Machine-learning estimates, not calculations

Within ML-predicted r2SCAN, Ge_int in the +2 charge state in WSe2 in P63/mmc (bulk 2H) is found to have a migration barrier of 1.43 eV.